According to ML-r2SCAN meta-GGA, a dilute Nb impurity in β-titanium has an E_sol relative to the pure solute element of 0.3 eV.